Estimates for ideal, clean interfaces

| Formula | Functional | Work of separation [J/m²] |
|---|---|---|
| Ta2Ni(110)/YCu5(0001) stack | estimated r2SCAN+rVV10 | 4.46 |
| Ga2AsP(100) [zincblende (110)]/CaHCl(001) stack | estimated r2SCAN+rVV10 | 0.28 |
| CuAl(001)/NiB(110) stack | estimated r2SCAN+rVV10 | 3.31 |
| InTe(111)/Ni2In3(0001) stack | estimated r2SCAN+rVV10 | 1.66 |